Machine-learning estimates, not calculations

Cmcm CaTi2O4(021) with a Pnma NiSi(001) overlayer; surrogate r2SCAN+rVV10; work of separation: 2.93 J m⁻²
Fm-3m Co(111) with an I4/mcm Fe2B(001) overlayer; surrogate r2SCAN+rVV10; work of separation: 4.93 J m⁻²
I4_1/amd TiO2(101) with a Pnma SrCaSn(100) overlayer; surrogate r2SCAN+rVV10; work of separation: 1.28 J m⁻²
I4/mcm Hf2Si(001) on Fm-3m PmPo(100); surrogate r2SCAN+rVV10; work of separation: 2.25 J m⁻²
P6_3/mmc CuS(0001) with a R-3 Mo3Te4(11-20) overlayer; surrogate r2SCAN+rVV10; work of separation: 0.57 J m⁻²
Pnma Ca3SiO(001) with an Im-3m K(110) overlayer; surrogate r2SCAN+rVV10 (remark: this method failed a lab check: work of separation); work of separation: 0.36 J m⁻²
Fm-3m CeO2(111) with a Cmcm ZrSi(001) overlayer; surrogate r2SCAN+rVV10 (remark: this method failed a lab check: work of separation); work of separation: 2.07 J m⁻²
P4/nmm CuMnAs(100) on Fm-3m NiSi2(111); surrogate r2SCAN+rVV10; work of separation: 2.43 J m⁻²